Within ML-r2SCAN+U, Ca3CrSn2O9 [C2/m] is found to have an electron band mass of 8.5 m_0.
Within ML-r2SCAN+U, MnAlO3 [P63cm] is found to have an electron band mass of 1.55 m_0.
Within ML-r2SCAN+rVV10, C13H18N4O3Te [P-1, No. 2] is found to have an electron band mass of 5.7 m_0.
Within ML-r2SCAN, ordered Na0.5Li0.5PdI0.5Cl0.5O2 [P-1, No. 2] is found to have an electron band mass of 1.18 m_0.
Within ML-r2SCAN+rVV10, C18H10Cr2O6 [P21/c, No. 14] is found to have an electron band mass of 8.6 m_0.
Within ML-r2SCAN+rVV10, Ag2Ba2S3 [C2/m, No. 12] is found to have an electron band mass of 0.37 m_0.
Al12Ni7Na9O36 [Amm2, No. 38] was studied in ML-r2SCAN, where its electron band mass equals 9.5 m_0.
La2Te3 [Pnma, No. 62] was studied in ML-r2SCAN+rVV10, where its electron band mass equals 0.43 m_0.
Fe5Li5Si7O24 [P1, No. 1] was studied in ML-r2SCAN, where its electron band mass equals 40 m_0.
Within ML-r2SCAN, AlCsF4 [C2/c, No. 15] is found to have an electron band mass of 0.49 m_0.
InScCl6 [C2, No. 5] was studied in ML-r2SCAN+rVV10, where its electron band mass equals 3.5 m_0.
GaTiRbTe7 [Cm, No. 8] was studied in ML-r2SCAN+rVV10, where its electron band mass equals 0.65 m_0.